Properties predicted by machine learning for possibly hypothetical materials (not calculations)

LaRhO3 (lanthanum rhodium oxide) in Pnma, orthorhombic, Mg_La, in the growth regime where the defect forms most readily
functional: ML-r2SCAN with HSE06 band edges
remark: further charges may be stable
formation energy with Fermi level in mid gap: 1.06 eV

amorphous Si64Mg14Zn13Ge9 oxide
functional: ML-r2SCAN+rVV10
remark: a learned potential made the glass
density: 2.83 g/cm³

TlCr5C9Se8 in C2/m, (001) surface
functional: ML-PBEsol
surface energy: 0.06 J/m2

CsTaF6 (cesium tantalum fluoride) in R-3, rhombohedral, Cs_i, in the growth regime where the defect forms most readily
functional: ML-r2SCAN with HSE06 band edges
remark: further charges may be stable
formation energy with Fermi level in mid gap: -0.84 eV

YAlSe3 in Pm
functional: ML-r2SCAN+rVV10
mean linear thermal expansion at 300 K: 9.8 ppm/K

Li3SrCuS3 in P1
functional: ML-r2SCAN+rVV10
formation energy: -1.46 eV/atom

amorphous Y0.8Ge0.2O1.6 on monolayer WSe2
functional: ML-r2SCAN with hybrid band edges
remark: a learned potential made the glass; this method failed a lab check
electron barrier: 2.30 eV

Eu3Si3As3I3O10 in P21/m, at 300 K
functional: ML-r2SCAN
isotopically pure lattice thermal conductivity: 1.03 W/(m K)

F1 H1 N1 Tl1 in P2_12_12_1, orthorhombic
functional: ML-HSE06+D3
estimated band gap: 1.90 eV

Br1 Cl1 F2 Rb1 V1 in Amm2, orthorhombic
functional: ML-r2SCAN+U
hole mass: 6.1 m_e

Nb3SbS6 in Amm2, (113) surface
functional: ML-r2SCAN+rVV10
surface energy: 0.82 J/m2

As16 Ge8 Na1 Tl1 Zn6 in P1, triclinic, temperature: 300
functional: ML-r2SCAN
mean lattice thermal conductivity with one isotope of each element at 300 K by the Boltzmann equation in r2SCAN: 4.9 W/(m K)

amorphous Zr45Y31Hf24 oxide
functional: ML-r2SCAN with HSE06's shift
remark: a learned potential made the glass; this method failed a lab check
estimated Tauc gap: 5.24 eV

CuMoGe4 in P4/mmm
functional: ML-r2SCAN
plasma frequency: 4.76 eV

melt-quenched amorphous TiO2-Ta2O5-SiO2 (molar ratio 51.6:25.8:22.6)
functional: ML-r2SCAN
remark: a learned potential made the glass
static dielectric constant: 17.0

SrSn(PO4)2 in C2/c
functional: ML-r2SCANh
electronic permittivity: 2.72